Compound, Space group, System, Theory, Remark, Result
Cd3Ti3Sr5Rb3P14, C2, -, ML-DFT (r2SCAN), -, heat of formation -0.90 eV atom⁻¹
Ru5Ti6Si, Immm, -, ML-DFT (r2SCAN), -, plasma energy 2.52 eV
PbHf0.75Sn0.25O3/BaZrO3 on Ba0.5Pb0.5SnO3(001), -, -, an ML model of a dielectric-dependent hybrid+SOC, this method failed a lab check, valence-band offset (first layer minus the second layer) 0.96 eV
CdSr7O8, Fm-3m, (111) face, ML-r²SCAN+rVV10, -, VBM depth below vacuum 3.45 eV
a-Sc2Ti2O7 gate dielectric on InP, -, -, ML-r²SCAN with hybrid band edges, a learned potential made the glass; this method failed a lab check, conduction-band offset (insulator minus the semiconductor) 1.68 eV
CuRaAtO6, P312, -, ML-DFT (r2SCAN), -, heat of formation -1.02 eV atom⁻¹
V2TiSrO6, P1, -, ML-r²SCAN+U, -, hole effective mass m_h* 8.0 mₑ
TiCr2 on ZnSe(110), -, -, ML-r²SCAN with HSE06 band edges, this method failed a lab check, electron barrier height 0.54 eV
"Cd0.0625Mg0.9375S/In0.0625Ga0.9375As0.6875P0.3125 heterojunction, coherently strained to (110)-oriented Sn", -, -, ML-HSE06+SOC, this method failed a lab check, conduction-band offset (second layer minus the first layer) -0.80 eV
Ca2In3CoIr3, P-4m2, -, ML-DFT (r2SCAN), -, heat of formation -0.33 eV atom⁻¹
YMg2NbCO7, Cmmm, -, ML-r²SCAN+rVV10, -, heat of formation -2.79 eV atom⁻¹
PdBaTe, I41md, "I at the Te position, in the growth that favours it most", ML-r²SCAN+rVV10 with HSE06 band edges, further charges may be stable, formation energy for E_F in the middle of the band gap 1.18 eV